Estimates from a network trained on simulations for possibly hypothetical materials (not first-principles results):

ML-DFT-r2SCAN gives an amorphous SiO₂/HfO₂ stack with an oxide layer whose cations are 75% holmium and 25% niobium (remark: a learned potential made the glass; this method failed a lab check; the HfO2 is largely crystalline) a threshold voltage shift ΔVth of -0.228 V.
ML-DFT-r2SCAN gives an amorphous SiO₂/HfO₂ stack with an oxide layer whose cations are 50% calcium and 50% dysprosium (remark: a learned potential made the glass; this method failed a lab check; the HfO2 is largely crystalline) a threshold voltage shift ΔVth of -0.663 V.
ML-DFT-r2SCAN gives an amorphous SiO₂/HfO₂ stack with an oxide layer whose cations are 75% dysprosium and 25% gadolinium (remark: a learned potential made the glass; this method failed a lab check; the HfO2 is largely crystalline) a threshold voltage shift ΔVth of -0.401 V.
ML-DFT-r2SCAN predicts that an amorphous SiO₂/HfO₂ stack with an oxide layer whose cations are 75% aluminum and 25% strontium (remark: a learned potential made the glass; this method failed a lab check; the HfO2 is largely crystalline) has a threshold voltage shift ΔVth of -0.286 V.